Estimated by a model fitted to DFT

Calculations on a F–Ba defect pair (F(C)–Ba(Si)) in 4H-silicon carbide with ML-DFT-HSE06 (remark: shallow levels aren't counted) yield a double donor level (2+/1+) above E_v of 0.43 eV. With ML-DFT-HSE06, we obtain for a Cu–Ta defect pair (Cu(i)–Ta(Hf)) in m-hafnium oxide a binding energy of the complex (neutral defects, energy released on pairing) of 0.66 eV. Calculations on an O–Cu defect pair (O(i)–Cu(i)) in monoclinic zirconia (P21/c) with ML-predicted DFT-HSE06 (remark: shallow levels aren't counted) yield a triple donor level (3+/2+) above E_v of 0.68 eV. With ML-estimated DFT-HSE06, we obtain for a Li–Cd defect pair (Li(i)–Cd(Si)) in β-silicon nitride (remark: shallow levels aren't counted) an acceptor level (0/1-) below E_c of 4.79 eV. With ML-estimated DFT-HSE06, we obtain for a Se–Cu defect pair (Se(O)–Cu(Zn)) in wurtzite zinc oxide (P63mc) a binding energy of the complex (Cu(Zn)^1+ + Se(O)^2+ ⇌ (Cu(Zn)-Se(O))^3+, energy released on pairing) of 0.56 eV. Calculations on a vacancy–H defect pair (V(Ge)–H(Si)) in zinc-blende Si0.5Ge0.5 (chemically ordered alloy) with estimated DFT-HSE06 yield a binding energy of the complex (neutral defects, energy released on pairing) of 1.42 eV. Calculations on a Cl–P defect pair (Cl(i)–P(Sc)) in cubic scandium oxide (Ia-3) with ML-predicted DFT-HSE06 yield a binding energy of the complex (P(Sc)^2+ + Cl(i)^1- ⇌ (P(Sc)-Cl(i))^1+, energy released on pairing) of 1.96 eV. With ML-predicted DFT-HSE06, we obtain for a Cr–Zn defect pair (Cr(i)–Zn(Ga)) in wurtzite gallium nitride (P63mc) a binding energy of the complex (Fermi energy at the conduction band edge, energy released on pairing) of 0.57 eV.